Estimated by a model fitted to DFT

{"compound": "monoclinic BiVO4(11-1)/SrIn2O4(001) stack", "method": "ML-predicted r2SCAN+rVV10", "ideal work of separation [J m-2]": 0.95}
{"compound": "Ir(111)/TiO(001) stack", "method": "ML-predicted r2SCAN+rVV10", "ideal work of separation [J m-2]": 3.99}
{"compound": "Sc(0001) on Ta-ended TaN(0001) (tungsten carbide structure)", "method": "ML-predicted r2SCAN+rVV10", "remark": "this method has passed no lab check, and failed one on pairs that react", "ideal work of separation [J m-2]": 4.17}
{"compound": "RuO2(110)/FeAl3Si2(100) stack", "method": "ML-predicted r2SCAN+rVV10", "ideal work of separation [J m-2]": 2.72}
{"compound": "P6/mmm NbB2(10-11) on Fm-3m LaP(100)", "method": "ML-predicted r2SCAN+rVV10", "remark": "this method failed a lab check: work of separation", "ideal work of separation [J m-2]": 1.98}
{"compound": "NbAs2(20-1)/AlF3(11-20) stack", "method": "ML-predicted r2SCAN+rVV10", "remark": "this method failed a lab check: work of separation", "ideal work of separation [J m-2]": 0.37}
{"compound": "RhSi(111)/SnS2(0001) stack", "method": "ML-predicted r2SCAN+rVV10", "remark": "this method failed a lab check: work of separation", "ideal work of separation [J m-2]": 1.6}
{"compound": "Pb(001)/Li3PO4(010) (lithiophosphate structure) interface", "method": "ML-predicted r2SCAN+rVV10", "remark": "this method failed a lab check: a work of adhesion's change between two substrates", "ideal work of separation [J m-2]": 0.32}
{"compound": "AlGaN2(100) [wurtzite (11-20)]/MgSc2S4(100) stack", "method": "ML-predicted r2SCAN+rVV10", "ideal work of separation [J m-2]": 1.36}
{"compound": "Pm-3m LaSn3(110) on Fm-3m Li2Se(110)", "method": "ML-predicted r2SCAN+rVV10", "remark": "this method failed a lab check: work of separation", "ideal work of separation [J m-2]": 0.56}
{"compound": "Cmcm NbB(001) on Fm-3m Co(111)", "method": "ML-predicted r2SCAN+rVV10", "ideal work of separation [J m-2]": 4.18}
{"compound": "Ni3Si(100)/TiSi2(010) [Fddd] stack", "method": "ML-predicted r2SCAN+rVV10", "ideal work of separation [J m-2]": 4.32}
{"compound": "Ti2InN(0001)/BaF2(111) stack", "method": "ML-predicted r2SCAN+rVV10", "remark": "this method failed a lab check: work of separation", "ideal work of separation [J m-2]": 0.89}
{"compound": "I-4 Cu2ZnGeTe4(100) on F-43m TiPtGe(100)", "method": "ML-predicted r2SCAN+rVV10", "ideal work of separation [J m-2]": 1.67}
{"compound": "HfSi2(001)/tetragonal GeO2(100) stack", "method": "ML-predicted r2SCAN+rVV10", "remark": "this method failed a lab check: work of separation", "ideal work of separation [J m-2]": 1.71}
{"compound": "P63/mmc Ti2AlC(0001) on R-3m Ti5Al2C3(0001)", "method": "ML-predicted r2SCAN+rVV10", "ideal work of separation [J m-2]": 4.66}
{"compound": "Y(0001)/HfO2(001) (tetragonal zirconia structure) interface", "method": "ML-predicted r2SCAN+rVV10", "remark": "this method failed a lab check: a work of adhesion's change between two substrates", "ideal work of separation [J m-2]": 2.2}
{"compound": "Ca(001) on SrHfO3(001) (orthorhombic perovskite structure)", "method": "ML-predicted r2SCAN+rVV10", "remark": "this method failed a lab check: a work of adhesion's change between two substrates", "ideal work of separation [J m-2]": 1.16}
{"compound": "Rh2P(111)/YOF(0001) stack", "method": "ML-predicted r2SCAN+rVV10", "remark": "this method failed a lab check: work of separation", "ideal work of separation [J m-2]": 0.55}
{"compound": "Pb(111) on TaN-ended TaN(11−21) (ε-TaN structure)", "method": "ML-predicted r2SCAN+rVV10", "remark": "this method has passed no lab check, and failed one on pairs that react", "ideal work of separation [J m-2]": 1.62}
{"compound": "SrMnO3(110)/Gd3NbO7(100) stack", "method": "ML-predicted r2SCAN+rVV10", "ideal work of separation [J m-2]": 1.94}
{"compound": "SrRuO3(010)/KMgH3(100) stack", "method": "ML-predicted r2SCAN+rVV10", "remark": "this method failed a lab check: work of separation", "ideal work of separation [J m-2]": 1.56}
{"compound": "Co2MnSi(110)/Co2MnAl(100) stack", "method": "ML-predicted r2SCAN+rVV10", "ideal work of separation [J m-2]": 4.43}
{"compound": "Mo(110)/YB12(110) stack", "method": "ML-predicted r2SCAN+rVV10", "ideal work of separation [J m-2]": 5.18}